Surrogate-model predictions for materials that may not exist (not first-principles results):

Crystal; Symmetry; System; Theory; Remark; Result
LaIr2Sb2 (102); P4/nmm, No. 129; -; ML-r²SCAN+rVV10; -; surface energy 1.21 J/m2
Ca23TiW7PoO48; P-1, No. 2; -; ML-hybrid DFT (HSE06); -; optical permittivity ε_opt 4.15
Sr2Zr3SnO10; P2/c, No. 13; -; ML-HSE06 with spin-orbit coupling where it matters, over all directions; -; effective mass of electrons 0.74 m0
Ca–Si–W–O glass (18.7 at.% Ca, 15.3 at.% Si, 4.2 at.% W and 61.8 at.% O); -; -; ML-r²SCAN with HSE06's shift; "a learned potential made the glass; this method failed a lab check"; estimated Tauc gap 4.98 eV
SrIn2Al2; I4/mmm, No. 139; -; ML-r²SCAN+rVV10; -; estimated band gap 0.00 eV
NaErO2; C2/c, No. 15; magnesium atom occupying a sodium lattice site (MgNa); ML-r²SCAN with HSE06 band edges; "further charges may be stable; 4f levels left out"; (1+/0) thermodynamic transition level above the valence band edge 5.56 eV
Sr3UPd2O10; P63cm; -; ML-hybrid DFT (HSE06); -; estimated band gap 2.95 eV
C2H6BiN9OS; P-1; -; ML-r²SCAN+rVV10; -; effective mass (holes) 4.1 m0